KSb₀.₇₅Ta₀.₂₅O₃/Na₀.₅K₀.₅TaO₃, coherently strained to (001)-oriented CaZr₀.₅Ti₀.₅O₃ was studied in an ML model of a dielectric-dependent hybrid + SOC (remark: this method failed a lab check), where its electron barrier from the first layer into the second equals 1.00 eV.